ML-r2SCAN with HSE06's shift predicts that non-crystalline Ta$_2$O$_5$-HfO$_2$-SiO$_2$ (molar ratio 21.2:40:38.8) (remark: a learned potential made the glass; this method failed a lab check) has a predicted Tauc gap of 5.1 eV.